- MoN(0001) covered by CoAl(110): ML-r2SCAN+rVV10 (remark: this method failed a lab check) contact angle 72 degrees
- BaO(001) covered by Cu3Au(111): ML-r2SCAN+rVV10 (remark: this method failed a lab check) contact angle 119 degrees
- LaScO3(100) covered by Cu(111): ML-r2SCAN+rVV10 (remark: this method failed a lab check) contact angle 112 degrees
- Si-ended La2SiO5(010) covered by Os(0001): ML-r2SCAN+rVV10 (remark: this method failed a lab check) contact angle 134 degrees
- IrO2(100) covered by Pt3Sn(111): ML-r2SCAN+rVV10 (remark: this method failed a lab check) contact angle 70 degrees
- diamond-type C(111) covered by Pb(111): ML-r2SCAN+rVV10 (remark: this method failed a lab check) contact angle 87 degrees
- Ta2Si(112) covered by Fe(110): ML-r2SCAN+rVV10 (remark: this method failed a lab check) contact angle 60 degrees
- NaF(001) covered by Li(110): ML-r2SCAN+rVV10 (remark: this method failed a lab check) contact angle 119 degrees